Q: What does ML-HSE give for the (010) surface of ordered Hg0.75Zn0.25S (Pbam) (from the bulk band edges)?
A: The ionization energy is 6.2 eV.

Task: estimate the ML-r²SCAN+rVV10 with HSE06 band edges result for the interface between AgMg(110) and Mg-terminated KMgF3(001).
Answer: electron barrier 3.2 eV

Task: estimate the ML-r²SCAN with HSE06's shift result for a-Y–As–Te (57 at.% Y, 15 at.% As and 28 at.% Te) (remark: a learned potential made the glass; this method failed a lab check).
Answer: estimated Tauc gap 2.3 eV

Q: What does ML-r²SCAN+U give for paired Bi-on-In and In-on-Bi antisites in Bi12InO20 (I23) (charge: 0)?
A: The energy to exchange two nearby atoms is 0.3 eV.